Rough figures, taken from calculations and perturbed at random

1. diamond-cubic Si, Va_{Si}-mediated Bi_{Si} diffusion, 1+ charge state: approximate HSE06 (remark: r2SCAN's barrier changed by -0.30 eV from the smaller supercell to the larger, so it may not be converged in the cell's size; In r2SCAN, at the lowest form, the triplet lies only +0.11 eV from the closed shell before it relaxes, and it has a path only in the smaller cell) migration barrier (in all three dimensions) 1.96 eV